Rough figures, taken from calculations and perturbed at random.

The 3D migration energy barrier E_m for migration of the H interstitial in tetragonal strontium titanate (I4/mcm, +1 charge state), according to approximate r2SCAN, is about 0.40 eV.
Within approximate HSE06, the complex binding energy for neutral defects (isolated defects minus complex) for a complex of a F interstitial defect and an O interstitial defect in zinc blende Si0.5Ge0.5 (ordered alloy structure) (remark: F_i can rearrange into a lower defect) comes to about 0.64 eV.
The table lists the approximate r2SCAN E(d = 2.99 Å) − E(nearest pair) for q = 0 (lowest found) for a complex of a Be atom occupying a B lattice site and a S atom occupying a N lattice site in zinc blende boron nitride as -0.06 eV.
The E_v(ScF3) - E_v(Sb2Te2Se) that approximate r2SCAN+rVV10 with HSE06 band edges assigns to a ScF3(110) (Pm-3m)/Sb2Te2Se(0001) (R-3m) junction is about -6.38 eV.
With the approximate r2SCAN functional, the ΔE_seg (In0.5Al0.5P bulk → interface) for Si in place of Al, Ga or In at the interface of In0.5Al0.5P on In0.5Ga0.5P(001) (0.78×10¹⁴ per cm²) works out to about -0.05 eV.
Based on approximate r2SCAN, the metastable (4+/3+) CTL above the VBM for a complex of a C atom occupying a N lattice site and a H interstitial defect in aluminum nitride (remark: C_N–H_i(+4) may not be converged) is estimated at about 0.3 eV.
Property: E_v(SiC) - E_v(Bi4Si3O12); system: a SiC(110) (F-43m)/Bi4Si3O12(110) (I-43d) junction; approximate r2SCAN+rVV10 with HSE06 band edges value: about 1.7 eV.
According to approximate HSE06, the complex binding energy for V(C)⁰ + H(i)⁰ -> (V(C)-H(i))⁰ (isolated defects minus complex) for a complex of a single vacancy and a H interstitial defect in cubic diamond (carbon) equals about 6.31 eV.
The E_v(Lu2O3) - E_v(ScAlN2) for a Lu2O3(100) (Ia-3)/ScAlN2(010) (Pmc2_1) [wurtzite (10-10)] junction, according to approximate r2SCAN+rVV10 with HSE06 band edges, is -1.07 eV.
Turning to scandium substituted for aluminum or gallium at the interface between Al0.5Ga0.5As and the GaAs(001) substrate (incorporated dose: 1.56x10^14 at/cm2), the approximate r2SCAN ΔE_seg (Al0.5Ga0.5As bulk → interface) amounts to about 0.00 eV.
The (2+/0) CTL below the CBM for a complex of a Si atom occupying a Hf lattice site and a F interstitial defect in monoclinic hafnium oxide (P2_1/c) (remark: Si_Hf–F_i(+2) can rearrange into a lower defect; the host may rearrange around Si_Hf–F_i(0); Si_Hf–F_i can rearrange into a lower defect; the host may rearrange around Si_Hf–F_i(+2)), according to approximate HSE06, is about 4.9 eV.
Modelling substitutional C on the As site at the In0.25Ga0.75As/GaAs(001) interface (incorporated dose: 1.56x10^14 at/cm2) with approximate r2SCAN, one finds that the ΔE_seg (GaAs bulk → interface) is about -0.14 eV.
With approximate r2SCAN+rVV10 with HSE06 band edges, the E_c(MoSSe) - E_c(Mo0.25W0.75Te2) for the 2D heterostructure MoSSe/Mo0.25W0.75Te2 is about -0.2 eV.
We consider substitutional Sb on the N site at the AlN/GaN(0001) interface (incorporated dose: 2.85x10^14 at/cm2), for which the approximate HSE06 E(dopant in AlN) − E(dopant in GaN) is about 1.85 eV.
Checked the approximate HSE06 metastable (3−/4−) CTL above the VBM for a complex of a Ca atom occupying a Zr lattice site and a Ca atom occupying a Zr lattice site in monoclinic zirconia and got about 1.58 eV.
The strongest segregation energy for scandium in copper at 850 K, according to approximate r2SCAN, is about -1.20 eV.
The approximate HSE06 prediction for the complex binding energy for neutral defects (isolated defects minus complex) of Mo on W's site next to N on Se's site in 2H-WSe2 (P63/mmc) is about -0.4 eV.
In approximate r2SCAN with HSE06 band edges, the E_c − E_F at the interface associated with CaSi2 on ZnO(000-1) (remark: this method failed its lab check) is -0.34 eV.
